Surrogate-model predictions

Q: What does estimated r2SCAN+rVV10 give for C2/m TaSb2(001) on Fm-3m ScB12(110)?
A: The work of separation per unit area is 3.55 J m⁻².

Q: What does estimated r2SCAN+rVV10 give for cubic ZnS(111)B with a Ti2O(10-10) overlayer (remark: this method failed a lab check: work of separation)?
A: The work of separation per unit area is 2.92 J m⁻².

Task: estimate the estimated r2SCAN+rVV10 result for SnF4(001) with a LiF(100) overlayer.
Answer: work of separation per unit area 0.15 J m⁻²

Q: What does estimated r2SCAN+rVV10 give for Ti5Se4(100) with an Ir2P(111) overlayer?
A: The work of separation per unit area is 1.81 J m⁻².